Formula; Space group; Method; ε2^inter(1.5 eV)
IrTiPd2; P4/mmm; ML-DFT-r2SCAN; 41